Machine-learning estimates, not calculations

Crystal & Method & Remark & W$_{sep}$ [J/m2] \\
\hline
cubic BN(110) covered by tetragonal InGaSb$_{2}$(112) [zincblende (110)] & estimated r²SCAN+rVV10 & - & 0.3 \\
Sc(0001) on B-ended MgB2(10−14) (aluminium diboride structure) & estimated r²SCAN+rVV10 & this method has passed no lab check, and failed one on pairs that react & 2.9 \\
trigonal Mg$_{4}$Nb$_{2}$O$_{9}$(0001) covered by trigonal Mg$_{4}$Ta$_{2}$O$_{9}$(0001) & estimated r²SCAN+rVV10 & - & 2.2 \\
Fdd2 Ag2O3(010) on P4/nmm SnO(001) & estimated r²SCAN+rVV10 & - & 3.8 \\
P63/mmc Mo2GaC(0001) on F-43m ZnSe(111)B & estimated r²SCAN+rVV10 & this method failed a lab check: work of separation & 2.7 \\
P63/mmc Hf2S(0001) on Pm-3m Ni3Si(111) & estimated r²SCAN+rVV10 & - & 4.7 \\
trigonal Ti$_{2}$O(0001) covered by tetragonal FePd(101) & estimated r²SCAN+rVV10 & - & 4.5 \\
La(111) on top of LaPO$_{4}$(001) & estimated r²SCAN+rVV10 & this method failed a lab check: a work of adhesion's change between two substrates & 1.1 \\
Cmcm ZrTe5(010) on I4/mmm Ca4As2O(101) & estimated r²SCAN+rVV10 & this method failed a lab check: work of separation & 0.6 \\
orthorhombic CaNb$_{2}$O$_{6}$(100) covered by hexagonal MoC(11-20) & estimated r²SCAN+rVV10 & this method failed a lab check: work of separation & 1.4 \\
cubic Cu$_{3}$VSe$_{4}$(110) covered by cubic Rh$_{2}$P(100) & estimated r²SCAN+rVV10 & this method failed a lab check: work of separation & 1.7 \\
Pm-3n Nb3Pt(111) on P63mc AlN(0001)A & estimated r²SCAN+rVV10 & this method failed a lab check: work of separation & 3.7 \\
cubic ZrOS(100) covered by tetragonal CdGeAs$_{2}$(100) & estimated r²SCAN+rVV10 & - & 1.8 \\
hexagonal Cr$_{2}$AlC(0001) covered by orthorhombic Ir$_{3}$Si$_{4}$(100) & estimated r²SCAN+rVV10 & - & 4.3 \\
orthorhombic Zr$_{3}$AlN(001) covered by hexagonal Pd$_{2}$Si(0001) & estimated r²SCAN+rVV10 & - & 3.6 \\
tetragonal SmSF(001) covered by hexagonal Ti(0001) & estimated r²SCAN+rVV10 & this method failed a lab check: work of separation & 2.6 \\
Pnma Pd3B(001) on Im-3m Cs(110) & estimated r²SCAN+rVV10 & - & 1.2 \\
cubic ZnGa$_{2}$O$_{4}$(100) covered by tetragonal ZrS(001) & estimated r²SCAN+rVV10 & this method failed a lab check: work of separation & 1.9 \\
tetragonal SrGa$_{4}$(103) covered by orthorhombic Cu$_{3}$Sn(001) & estimated r²SCAN+rVV10 & - & 1.5 \\
rhombohedral LaAlO$_{3}$(10-14) covered by hexagonal Nb$_{2}$AlC(0001) & estimated r²SCAN+rVV10 & this method failed a lab check: work of separation & 2.2 \\
cubic ZnSe(110) covered by hexagonal NiAs(10-10) & estimated r²SCAN+rVV10 & this method failed a lab check: work of separation & 0.4 \\
Co(0001) on top of B-ended ScB$_{2}$(0001) & estimated r²SCAN+rVV10 & this method has passed no lab check, and failed one on pairs that react & 5.4 \\
hexagonal AlN(11-20) covered by orthorhombic TaB(111) & estimated r²SCAN+rVV10 & this method failed a lab check: work of separation & 2.2 \\
Ru(0001) on top of Mo-ended SrMoO$_{3}$(001) & estimated r²SCAN+rVV10 & this method has passed no lab check, and failed one on pairs that react & 3 \\
orthorhombic LaOS(111) covered by trigonal Tm$_{2}$O$_{2}$S(0001) & estimated r²SCAN+rVV10 & - & 0.7 \\
cubic TiRe(110) covered by rhombohedral Ni$_{3}$S$_{2}$(10-11) & estimated r²SCAN+rVV10 & - & 3.5 \\
Fm-3m Ag(110) on P63/m PrBr3(11-20) & estimated r²SCAN+rVV10 & this method failed a lab check: work of separation & 0.4 \\
Pm-3m Ti3AlC(111) on Fm-3m Ag(111) & estimated r²SCAN+rVV10 & - & 3.1 \\
tetragonal CaHCl(001) covered by tetragonal BiOF(001) & estimated r²SCAN+rVV10 & - & 0.5 \\
tetragonal FePt(001) covered by tetragonal Mo$_{2}$B(211) & estimated r²SCAN+rVV10 & - & 5.5 \\
tetragonal CaGeN$_{2}$(110) covered by tetragonal Tb$_{2}$O$_{2}$Te(101) & estimated r²SCAN+rVV10 & - & 1.4 \\
tetragonal ZnGa$_{2}$S$_{4}$(100) covered by cubic LaSn$_{3}$(100) & estimated r²SCAN+rVV10 & this method failed a lab check: work of separation & 1.1 \\